ML estimates for materials that may not exist (not simulated directly):

[ML-hybrid DFT (HSE06)] Be4InAsSe4 (Cmc21): E_f = -0.75 eV atom⁻¹